Compound; Space group; Case; Method; Remark; Donor level (+1/0) above E_v [eV]
Ga2O3; C2/m; Fe on Ga's site; ML-r2SCAN with HSE06 band edges; further charges may be stable; 1.2
Bi3YO6; Ia-3; Mg on Bi's site; ML-r2SCAN with HSE06 band edges; further charges may be stable; 0.6
perovskite O3ScY; -; O self-interstitial (O_i); ML-hybrid DFT (HSE06); further charges may be stable; 0.6
YSc3O6; P21/m; Zr on Y's site; ML-hybrid DFT (HSE06); further charges may be stable; 4.0
rhombohedral Ca4S5Zn; R3m; S-on-Ca antisite defect (SCa); ML-r2SCAN with HSE06 band edges; further charges may be stable; 0.9
orthorhombic AuLaS2; Pnnm; Ba-for-Au substitution (BaAu); ML-r2SCAN+rVV10 with HSE06 band edges; further charges may be stable; 2.1
hexagonal Ca5GeP2; P63/mmc; vacancy on the P sublattice (VP); ML-hybrid DFT (HSE06); further charges may be stable; 0.8